Machine-learning estimates, not calculations

Task: estimate the surrogate HSE06 result for interstitially diffusing Ru in charge state +3 in GaP (zinc-blende).
Answer: migration energy 1.55 eV

Task: estimate the estimated HSE06 result for the N_O-Sc_Zn pair in B4 ZnO (remark: shallow levels aren't counted).
Answer: transition level above valence band (+1/0) 0.7 eV

Task: estimate the ML-HSE06 result for interstitial N as a nearest neighbour of an extra Zr atom between lattice sites in HfZrO4 in Pc (an ordered alloy).
Answer: complex binding energy with E_F at mid-gap 1.74 eV

Task: estimate the ML-HSE06 result for B replacing a Ge atom next to a Li_Ge substitution in diamond-cubic Ge in Fd-3m (remark: shallow levels aren't counted).
Answer: -1/-2 level relative to the VBM 0.22 eV